Estimated by a model fitted to DFT

According to ML-r2SCAN+rVV10, a tetragonal NbP (101)/hexagonal NbSe2 (0001) junction has a work of separation per unit area of 1.2 J/m2.
According to ML-r2SCAN+rVV10, an orthorhombic YSi (111)/rhombohedral RbLaSe2 (10-14) junction (remark: this method failed a lab check: work of separation) has a work of separation per unit area of 0.9 J/m2.
According to ML-r2SCAN+rVV10, Zr(0001) on ZrO2(−111) (baddeleyite structure) (remark: this method failed a lab check: a work of adhesion's change between two substrates) has an interface separation energy of 2.4 J/m2.
At the ML-r2SCAN+rVV10 level, Mg (0001) on a MoB2 (01−12) substrate (remark: this method has passed no lab check, and failed one on pairs that react) shows an interface separation energy of 2.6 J/m2.
At the ML-r2SCAN+rVV10 level, a tetragonal Mo5Si3 (110)/rhombohedral YOF (0001) junction (remark: this method failed a lab check: work of separation) shows a work of separation per unit area of 0.7 J/m2.
According to ML-r2SCAN+rVV10, P4/mmm Ba2Nb5O9(001) on Pm-3m MgAg(110) has a work of separation per unit area of 1.2 J/m2.
According to ML-r2SCAN+rVV10, an orthorhombic Ir2Si (001)/stannite Ag2ZnSnS4 (103) junction (remark: this method failed a lab check: work of separation) has a work of separation per unit area of 2.1 J/m2.
At the ML-r2SCAN+rVV10 level, an orthorhombic ScSi (001)/orthorhombic Ag3Sn (100) junction shows a work of separation per unit area of 1.8 J/m2.
At the ML-r2SCAN+rVV10 level, a tetragonal Hf2Ge (211)/hexagonal TiB2 (10-11) junction shows a work of separation per unit area of 3.5 J/m2.
At the ML-r2SCAN+rVV10 level, a monoclinic MoO2 (010)/trigonal Ge2As2Te5 (0001) junction (remark: this method failed a lab check: work of separation) shows a work of separation per unit area of 0.3 J/m2.
According to ML-r2SCAN+rVV10, an A15 Nb3Au (110)/tetragonal BaMoO4 (112) junction (remark: this method failed a lab check: work of separation) has a work of separation per unit area of 2 J/m2.
According to ML-r2SCAN+rVV10, Al (001) on a NbC (001) substrate (remark: this method has passed no lab check, and failed one on pairs that react) has an interface separation energy of 1.7 J/m2.